{"compound": "CsRbGaCl5", "space_group": "I4mm", "method": "ML-r2SCAN+rVV10 shifted to the HSE06 gap", "birefringence at a wavelength of 589 nm": 0.0093}
{"compound": "ordered Sn0.5Ge0.5Bi2S4", "space_group": "Pna2_1", "method": "ML-r2SCAN shifted to the HSE06 gap + spin-orbit coupling", "birefringence at a wavelength of 589 nm": 0.47}
{"compound": "antimony trisulfide", "space_group": "P-1", "method": "ML-r2SCAN+rVV10 shifted to the HSE06 gap", "birefringence at a wavelength of 589 nm": 0.27}
{"compound": "Ca8ZnCd3As8", "space_group": "P-31c", "method": "ML-r2SCAN shifted to the HSE06 gap", "birefringence at a wavelength of 589 nm": 0.133}